Calculated results with some random noise added

Formula  Space group  Case  Theory  Remark  Result
HfO2  P21/c  Mg on Hf moving with a neighbouring V_Hf [-6], monoclinic  approximate r2SCAN  The guest and the vacancy have formal charges of one sign, so they may repel, and be kept together only by the definition  rate-limiting migration barrier (along [0 0 1]) 2.2 eV
Y2O3  -  diffusing Zr interstitials in charge state +2, bixbyite  approximate r2SCAN  If the spin changes on the way, to 2 unpaired electrons, the barrier in r2SCAN could be as low as 2.01 eV; If the spin changes on the way, to 2 unpaired electrons, the barrier in HSE06 could be as low as 1.94 eV  rate-limiting migration barrier (in all three dimensions) 2.55 eV
TiO2  -  interstitially diffusing Zn in the +2 charge state, rutile  approximate r2SCAN  -  rate-limiting migration barrier (along [0 0 1]) 0.44 eV
Al2O3  -  +2 state of Ca_int, θ-phase  approximate r2SCAN  -  migration enthalpy (along [0 1 0]) 0.61 eV
ZrSiO4  -  Ta(i) in charge state +2, zircon-type, unpaired electrons: 1  approximate r2SCAN  -  diffusion barrier (along [0 0 1]) 0.41 eV
GeO2  -  Sn_Ge + V_Ge complex carrying total charge -4, rutile  approximate r2SCAN  -  migration barrier (along [0 0 1]) 2.42 eV
germanium  -  interstitial Au atom with charge +1  approximate r2SCAN  -  hopping barrier for long-range diffusion (in all three dimensions) 0.59 eV
zinc-blende ZnTe  -  diffusing Ca interstitials in charge state +2  approximate HSE06  -  migration barrier (in all three dimensions) 1.25 eV
fcc Ir  -  substitutional Pd on the Ir sublattice diffusing with a Ir vacancy  approximate r2SCAN  -  migration energy (in all three dimensions) 2.45 eV
LaAlO3  -  N on O moving with a neighbouring V_O in the +1 charge state, rhombohedral  approximate r2SCAN  -  migration barrier (in all three dimensions) 1.66 eV
SiC  F-43m  Ti migration by the interstitial mechanism, 3C, charge +4  approximate r2SCAN  -  diffusion barrier (in all three dimensions) 3.7 eV
orthorhombic Si2N2O  -  Sb on interstitial sites with charge -1  approximate HSE06  -  energy barrier for diffusion (excluding formation) (along [0 0 1]) 0.9 eV
Cu2O  -  +2 state of interstitial Sn atoms, cuprite  approximate r2SCAN  -  energy barrier for diffusion (excluding formation) (in all three dimensions) 0.87 eV
SrTiO3  I4/mcm  C on O moving with a neighbouring V_O, q = 0, tetragonal  approximate HSE06  -  migration energy (in all three dimensions) 1.73 eV
W  Im-3m  Ag on W moving with a neighbouring V_W, bcc  approximate r2SCAN  -  hopping barrier for long-range diffusion (in all three dimensions) 1.55 eV
bcc Nb  -  Ru on Nb moving with a neighbouring V_Nb  approximate r2SCAN  -  migration energy (in all three dimensions) 1.59 eV
Si3N4  P63/m  interstitial S atoms with charge -2, β-phase  approximate r2SCAN  -  hopping barrier for long-range diffusion (along [0 0 1]) 0.07 eV
InGaZnO4  P2/m  Sb interstitial in charge state +3, ordered crystalline  approximate r2SCAN  In r2SCAN a form with the displaced host atom further from the guest, or the host further rearranged, lies up to 0.3 eV below the lowest compact form  rate-limiting migration barrier (along [0 1 0]) 1.88 eV
zinc-blende BAs  -  0 state of Zn in interstitial configuration  approximate HSE06  In r2SCAN a form with the displaced host atom further from the guest, or the host further rearranged, lies up to 0.3 eV below the lowest compact form  hopping barrier for long-range diffusion (in all three dimensions) 0.5 eV
InP  -  S(i) carrying total charge 0, zinc-blende  approximate r2SCAN  -  migration energy (in all three dimensions) 1.01 eV
Y3Al5O12  -  C_int in charge state -2, garnet  approximate r2SCAN  -  migration barrier (in all three dimensions) 1.27 eV
YF3  Pnma  migration of interstitial Pd, orthorhombic, charge 0  approximate HSE06  -  activation energy for migration (along [0 1 0]) 0.62 eV
ZrO2  P21/c  interstitial Ti carrying total charge +2, monoclinic  approximate r2SCAN  If the spin changes on the way, to 2 unpaired electrons, the barrier in HSE06 could be as low as 2.35 eV  migration energy (along [1 0 1]) 2.57 eV
ZnO  -  interstitial S, q = 0, wurtzite  approximate r2SCAN  -  activation energy for migration (in all three dimensions) 0.8 eV
bixbyite Sc2O3  -  Hf interstitial carrying total charge +4  approximate r2SCAN  In r2SCAN another form that isn't compact lies up to 0.1 eV below the one that the barrier counts from  energy barrier for diffusion (excluding formation) (in all three dimensions) 3.19 eV
BN  -  +2 state of Zn in interstitial configuration, hexagonal  approximate HSE06  -  migration barrier (within the (0 0 1) plane) 0.84 eV
TiSi2  Fddd  vacancy-mediated Al diffusion, C54, on Ti's site, paired with a vacancy of Ti  approximate r2SCAN  -  migration energy (within the (0 0 1) plane) 4.49 eV
SiGe, ordered as zinc blende (the real alloy is random)  -  mobile interstitial Ta with charge 0, unpaired electrons: 1  approximate r2SCAN  If the spin changes on the way, to 3 unpaired electrons, the barrier in r2SCAN could be as low as 2.05 eV; If the spin changes on the way, to 3 unpaired electrons, the barrier in HSE06 could be as low as 2.01 eV  long-range migration barrier (in all three dimensions) 2.44 eV
Rh  Fm-3m  Cu migration by the vacancy mechanism, fcc, on Rh's site, paired with a vacancy of Rh  approximate r2SCAN  -  energy barrier for diffusion (excluding formation) (in all three dimensions) 1.04 eV
SiO2  P3221  interstitial Hf diffusion, α-quartz, charge +4  approximate r2SCAN  r2SCAN's barrier changed by +0.37 eV from the smaller supercell to the larger, so it may not be converged in the cell's size  migration energy (along [0 0 1]) 1.38 eV
Mo  Im-3m  C migration by the interstitial mechanism, bcc  approximate r2SCAN  -  migration barrier (in all three dimensions) 1.39 eV
GaSb  F-43m  migration of interstitial Mg, zinc-blende, charge +2  approximate r2SCAN  -  hopping barrier for long-range diffusion (in all three dimensions) 0.39 eV